Predictions of a model fitted to DFT for real and hypothetical materials

Ba4Pt3Mg16 (P4/mmm) | ML-r²SCAN | cohesive energy including spin-orbit coupling: 2.5 eV atom⁻¹
RaGaBr5 (C2/c) | ML-r²SCAN | cohesive energy including spin-orbit coupling: 3.1 eV atom⁻¹
Hf7Ti7Sb7Mo4C8 (P-6m2) | ML-r²SCAN | cohesive energy including spin-orbit coupling: 6.1 eV atom⁻¹
ordered Al1.5Ga0.5S3 (Cccm) | ML-r2SCAN+rVV10 | cohesive energy including spin-orbit coupling: 4.4 eV atom⁻¹
PtAu7 (Fm-3m) | ML-r²SCAN | cohesive energy including spin-orbit coupling: 3.8 eV atom⁻¹
Sc6Rh5Nb (Cmmm) | ML-r²SCAN | cohesive energy including spin-orbit coupling: 5.6 eV atom⁻¹
ordered InS0.75Se0.25 (Pmn2_1) | ML-r2SCAN+rVV10 | cohesive energy including spin-orbit coupling: 3.3 eV atom⁻¹
CaPt3O4 (Imma) | ML-r²SCAN | cohesive energy including spin-orbit coupling: 4.8 eV atom⁻¹